# A fitted model's guesses for real and hypothetical materials (not simulated directly)

1. Im-3m Cs(110) on I4/mmm Na3PaF8(110): ML-r²SCAN+rVV10 with HSE06 band edges (remark: this method failed a lab check) electron barrier height 0.5 eV
2. hexagonal NbN(10-10) contact to γ-AgI(110): ML-r²SCAN+rVV10 with HSE06 band edges (remark: this method failed a lab check) electron barrier height 1.9 eV
3. amorphous Fe60Co14Hf26: ML-DFT (r2SCAN) (remark: a learned potential made the glass; the modulus is about 15% above a fully relaxed glass's) Young's modulus 130 GPa
4. C12H18AgN5O3S (P21/c): ML-r²SCAN+rVV10 E_f -0.2 eV atom⁻¹
5. Mg3RuO5 (R-3m), Li on Mg's site: ML-r²SCAN with HSE06 band edges (remark: further charges may be stable) (0/-) charge transition level above the VBM 0.8 eV
6. CoCaLiF6 (C2/c): ML-r²SCAN+U effective hole mass 27 m_e
7. Tb2Li2TeSe4N2O8 (C2/c), temperature: 300 K: ML-DFT (r2SCAN) isotope-pure lattice thermal conductivity (LTC) 2.0 W/m·K
8. (0001)-oriented Sc4CsO2N3 surface (R-3m): ML-r²SCAN+rVV10 surface energy σ 0.5 J/m^2
9. amorphous Si-Ta-Mg-Ti-O (cation ratio Si:Ta:Mg:Ti = 60:24:10:6): ML-DFT (r2SCAN) (remark: a learned potential made the glass) predicted band gap including tail states 3.5 eV
10. Al0.5Ga0.5N/In0.1875Ga0.8125N heterojunction on AlN(0001): ML-HSE06 + SOC (remark: this method failed a lab check) valence band offset (Al0.5Ga0.5N relative to In0.1875Ga0.8125N) -0.7 eV
11. AgSbTe3 (P-1): ML-hybrid DFT (HSE06) predicted band-gap energy 0.1 eV
12. CaBa2O2Br2 (I4/mmm): ML-hybrid DFT (HSE06) optical dielectric constant 3.4
13. amorphous arsenic-tellurium-selenium (23 at.% As, 18 at.% Te and 59 at.% Se): ML-r²SCAN+rVV10 (remark: a learned potential made the glass) Young's modulus 15 GPa
14. cubic Lu2Ti2O7(100)/cubic SrF2(111) heterojunction, lattice match 2: ML-r²SCAN+rVV10 with HSE06 band edges valence band offset (Lu2Ti2O7 relative to SrF2) 2.7 eV
15. ordered Mg0.5Cd0.5Se (P-4m2), native Se interstitial (Se_i): ML-r²SCAN+rVV10 with HSE06 band edges (remark: further charges may be stable) (+/0) charge transition level above the VBM 0.4 eV
16. Ir2Mg3PuBa2O16 (Pnnm): ML-r²SCAN+U and HSE06 low-frequency dielectric constant 16
17. Bi7Sb3O18 (P1): ML-hybrid DFT (HSE06) predicted band-gap energy 3.6 eV
18. (10-10)-oriented Hf7B3 surface (P63mc): ML-RPBE electron work function 3.4 eV
19. In0.375Ga0.625As/In0.8125Al0.1875As0.9375P0.0625 heterojunction on MgSe(110): ML-HSE06 + SOC (remark: this method failed a lab check) valence band offset (In0.375Ga0.625As relative to In0.8125Al0.1875As0.9375P0.0625) 0.1 eV
20. rock-salt HoAs(100) deposited on zinc-blende ZnTe(110), lattice match 2: ML-r²SCAN+rVV10 (remark: this method failed a lab check) ideal work of separation (W_sep) 0.5 J/m^2
21. Ti2Ag9Mn (P4/mmm), Ag and Mn on each other's sites, charge: 0: ML-DFT (r2SCAN) formation energy of a close antisite pair -0.2 eV
22. Sr2Ge2AsP3O16 (P-1), P and Sr on each other's sites, charge: 0: ML-DFT (r2SCAN) formation energy of a close antisite pair 7.1 eV
23. (1 1 0)-oriented WNb3 surface (Cmme): ML-DFT (r2SCAN) electron work function 3.9 eV
24. amorphous Al22.5Si9.4Y9O45.6N13.6: an ML model of a learned potential ρ 3.5 g cm⁻³
25. C12H14O2S (P21): ML-r²SCAN+rVV10 E_f -0.2 eV atom⁻¹
26. Zn5Ga6Ge10Bi4O40 (Pnnn): ML-hybrid DFT (HSE06) predicted band-gap energy 4.3 eV
27. Br dissolved in Mo at 550 K: ML-DFT (r2SCAN) free energy of solute segregation to grain boundaries -1.8 eV
28. pyrochlore Bi2Ir2O7(100) contact to cubic Si(111): ML-r²SCAN+rVV10 with HSE06 band edges (remark: this method failed a lab check) electron barrier height 0.5 eV
29. SrAgK2Cl5 (Cmc21): ML-r²SCAN+rVV10 E_f -2.1 eV atom⁻¹
30. Mn4KO8 (I4/m), neutral Mn vacancy defect (VMn), under manganese-rich conditions: ML-DFT (r2SCAN) E_f 6.8 eV
31. 1L SnS2 supported on As(01-12): ML-r²SCAN+rVV10 work of adhesion W_adh for rigid separation 0.3 J/m^2
32. 1L GaSe supported on TiC(100): ML-r²SCAN+rVV10 with HSE06 band edges (remark: this method failed a lab check) electron barrier height 1.0 eV